Estimates, from a fitted model

compound | ML-estimated elastic constant C11 [GPa]
CrCo2P is 310
RuS₁.₅₃₆O₀.₃₈₄ is 376
Na₀.₀₅Li₀.₉₅F is 108
CrCo₀.₉₉Mn₀.₀₁PO is 274
Zn₂Li₂Te₃ is 49.4
CaTlF₃ is 94
WSe₁.₇S₀.₃ (P6₃/mmc, #194) is 208
HfBr₂.₄₈I₀.₆₂ is 34.8
Co₂LuB₂C is 319
Mo₃TiSe₈ (Ia3̄, #206) is 145
Ti₀.₇Ni₁.₃ is 257
Cr₂NaRb₃O₈ is 56
SeS₂ (P4₁2₁2, #92) is 14.4
Co₀.₉Ni₀.₁ is 279
CoSrO₂ (Fm3̄m, #225) is 164
V₂Nd₂Li₆Si₂O₁₅ is 154